## Fe(110) contact to 1L-GeS
ML-r²SCAN+rVV10 results
unrelaxed interfacial cleavage energy: 3.27 J m⁻²